These calculated values have been blurred a little, so none is exact

We ran approximate DFT-HSE06 on Ba on Hf's site next to Si on Hf's site in monoclinic HfO2 (P21/c) (remark: some electrons of Si_Hf(-2) may be the host's own) and found that its pair binding energy (Fermi energy at the conduction band edge, > 0 is attractive) is -0.08 eV.

When a pair made of the silicon vacancy and a substitutional oxygen impurity at the carbon site in β-SiC is calculated with approximate DFT-HSE06 (remark: v_Si can rearrange into a lower defect), the pair binding energy ((O_{C}–V_{Si})• formed from O_{C}•• + V_{Si}′, > 0 is attractive) is 3.66 eV.

We ran approximate DFT-HSE06 on a pair made of a substitutional tin impurity at the silicon site and a substitutional nitrogen impurity at the oxygen site in quartz (SiO₂) (P3₂21, no. 154) and found that its pair binding energy ((N_{O}–Sn_{Si})× formed from N_{O}× + Sn_{Si}×, > 0 is attractive) is 0.1 eV.

When a pair made of a substitutional zinc impurity at the aluminum site and a substitutional gallium impurity at the aluminum site in α-Al₂O₃ (R3̄c, no. 167) is calculated with approximate DFT-HSE06, the pair binding energy (Fermi energy at mid-gap, > 0 is attractive) is 0.01 eV.

We ran approximate DFT-HSE06 on Mg on Zn's site next to S on O's site in wurtzite ZnO (P63mc) (remark: the host may rearrange around S_O(+2)) and found that its pair binding energy ((Mg_{Zn}–S_{O})•• formed from Mg_{Zn}× + S_{O}••, > 0 is attractive) is -0.68 eV.

We ran approximate DFT-HSE06 on a vacancy of Ge next to interstitial H in zinc-blende SiGe (F-43m) (an ordered alloy) (remark: v_Ge–H_i(-2) can rearrange into a lower defect; v_Ge(-1) can rearrange into a lower defect) and found that its pair binding energy ((V_{Ge}–Hᵢ)′′ formed from V_{Ge}′ + Hᵢ′, > 0 is attractive) is 1.72 eV.

We ran approximate DFT-HSE06 on a pair made of a substitutional yttrium impurity at the zirconium site and a substitutional strontium impurity at the hafnium site in ordered Hf₀.₅Zr₀.₅O₂ (Pc, no. 7) (an ordered alloy) (remark: the host may rearrange around Sr_Hf–Y_Zr(0)) and found that its pair binding energy (neutral pair from neutral constituents, > 0 is attractive) is 0.17 eV.

When a pair made of a hydrogen interstitial and a substitutional fluorine impurity at the oxygen site in zircon (ZrSiO₄) is calculated with approximate DFT-HSE06, the pair binding energy (neutral pair from neutral constituents, > 0 is attractive) is 2.83 eV.